Neither calculated nor measured, every value below is a machine-learned model's estimate of what the named method would find. Some random noise has been added.

In the case of a defect pair in silicon with interstitial Pt next to a single Au interstitial, the neutral-pair binding energy (positive when the pair is more stable than its separate neutral parts) from surrogate HSE06 is about 1.2 eV.
Method: surrogate HSE06; property: sequential binding energy (energy with which the preformed neutral cluster holds one further neutral interstitial); structure: interstitial S attached to a cluster of four Zn substituted next to a vacancy in germanium; value: about 5.30 eV.
Our surrogate HSE06 estimate of the binding energy of the added interstitial for the Fe interstitial trapped by a cluster of one Be substituted next to a vacancy in Ge (Fd-3m) (remark: all defects neutral) is 2.9 eV.
The surrogate HSE06 prediction for the neutral-interstitial binding energy of a monovacancy with two Zn substituted in its first shell in silicon after capturing Ta at an interstitial site is about 2.6 eV.
Within surrogate HSE06, the association energy (energy released on pairing, with all species neutral) for silicon containing an interstitial O atom and Al substituting for Si as nearest neighbours comes to 0.55 eV.
The value we adopt for the surrogate HSE06 complex binding energy (sum of the two neutral formation energies minus that of the neutral pair) of one Ag atom in place of a host Ge atom with Br on the Si sublattice as its nearest neighbour in SiGe, ordered as zinc blende (the real alloy is random) is 2.1 eV.
What does surrogate HSE06 give for the defect-pair binding energy (all species neutral, positive for attraction) of Ta on a host lattice site immediately neighbouring the H_Ge substitutional defect in Ge? 2.5 eV.
Applied to substitutional vanadium on the Ge site and the Zn_i defect in adjacent positions in the SiGe (F-43m) lattice, surrogate HSE06 gives the binding energy (energy released when two neutral defects form a neutral pair) as about 1.69 eV.
For a system consisting of the Re-on-Si substitution and one Na atom in place of a host Si atom side by side in SiGe, ordered as zinc blende (the real alloy is random), the surrogate HSE06 pair binding energy (neutral charge states, negative if unbound) is 0.72 eV.
[surrogate HSE06] The complex binding energy (sum of the two neutral formation energies minus that of the neutral pair) for Si (Fd-3m) containing interstitial Li and one H atom in place of a host Si atom as nearest neighbours is 1.62 eV.
Next is one Pd atom in an interstitial position added to the B3V complex in Ge, where surrogate HSE06 puts the neutral-interstitial binding energy at about 3.2 eV.
Modelling substitutional Ti on the Ge site paired with Br at a site normally held by Ge at nearest-neighbour distance in germanium with surrogate HSE06, one finds that the defect binding energy (pair and separate parts all uncharged, positive means bound) is 2.1 eV.
Estimated defect-pair binding energy for the first-neighbour pair formed by one Fe atom in place of a host Si atom and Se occupying one Ge site in SiGe, ordered as zinc blende (the real alloy is random) (remark: all defects neutral) (surrogate HSE06): about 2.16 eV.
Surrogate HSE06 predicts the trapping energy (energy released when the neutral cluster binds one more neutral interstitial) for one Ti atom in an interstitial position held at a vacancy with one Se on neighbouring lattice sites in Si (Fd-3m) to be 2.8 eV.
What does surrogate HSE06 give for the binding energy (energy released when two neutral defects form a neutral pair) of interstitial N in the first coordination shell of Hf at a site normally held by Si in SiGe? 1.53 eV.
System: a vacancy adjacent to substitutional Ba in Ge (Fd-3m) (remark: all defects neutral); functional: surrogate HSE06; pair binding energy: 2.21 eV.
